Approximate values: calculated results with some random noise added.

Density functional theory with approximate r2SCAN puts the interface segregation energy with respect to a bulk-like site in GaAs for N incorporated on the As sublattice at the AlAs-on-GaAs(001) interface (0.78×10¹⁴ atoms/cm²) at -1.27 eV.
Using approximate r2SCAN, we find that the interface segregation energy with respect to a bulk-like site in GaN for O incorporated on the N sublattice at the In0.25Ga0.75N-on-GaN(0001) interface (2.85×10¹⁴ atoms/cm²) is -0.5 eV.
The approximate r2SCAN interface segregation energy with respect to a bulk-like site in In0.25Ga0.75As for B incorporated on Ga or In sites at the In0.25Ga0.75As/GaAs(001) heterojunction interface (1.56×10¹⁴ atoms/cm²) is -0.05 eV.
Going by approximate HSE06, the segregation energy relative to bulk silicon for Cl as an interstitial at the interface of Ge on Si(001) (1.69×10¹⁴ per cm²) (remark: another sort of site lies lower) should be -0.04 eV.
Within the approximate HSE06 approximation, the interface segregation energy with respect to a bulk-like site in GaN for the hydrogen interstitial at the interface between In0.25Ga0.75N and the GaN(0001) substrate (2.85×10¹⁴ atoms/cm²) takes the value -0.58 eV.
The approximate r2SCAN result for the interface segregation energy with respect to a bulk-like site in In0.25Ga0.75As of S incorporated on the As sublattice at the In0.25Ga0.75As-on-GaAs(001) interface (1.56×10¹⁴ atoms/cm²) is about 0.10 eV.
